A fitted model's guesses for known or invented materials (not simulated directly):

| compound | space group | theory | birefringence at long wavelengths |
|---|---|---|---|
| Mg2ScPaN4 | P2/m | ML-r2SCAN shifted to the HSE06 gap | 0.226 |
| Ca3Co2Ge4O14 | P21 | ML-r2SCAN+U shifted to the HSE06 gap | 0.096 |
| rhombohedral ZnTiW(PO4)3 | R3c, No. 161 | ML-r2SCAN+U shifted to the HSE06 gap | 0.161 |
| monoclinic ScGaCu2MoO10 | C2/c, No. 15 | ML-r2SCAN+U shifted to the HSE06 gap | 0.34 |
| orthorhombic Li2SrSCl2 | Cmc21, No. 36 | ML-r2SCAN+rVV10 shifted to the HSE06 gap | 0.032 |
| C2H6TeSBr4 | P-1 | ML-r2SCAN+rVV10 shifted to the HSE06 gap | 0.163 |
| SiH2F2 | P21 | ML-r2SCAN+rVV10 shifted to the HSE06 gap | 0.032 |
| monoclinic In2ZnF8 | C2/m, No. 12 | ML-r2SCAN+U+rVV10 shifted to the HSE06 gap | 0.035 |
| RhGeTe | P21 | ML-r2SCAN shifted to the HSE06 gap | 0.261 |
| orthorhombic SrIn4O7 | Pnma, No. 62 | ML-r2SCAN shifted to the HSE06 gap | 0.031 |
| rhombohedral Li2HfTeO6 | R3, No. 146 | ML-r2SCAN+rVV10 shifted to the HSE06 gap | 0.0102 |
| triclinic C14H14N4 | P-1, No. 2 | ML-r2SCAN+rVV10 shifted to the HSE06 gap | 0.45 |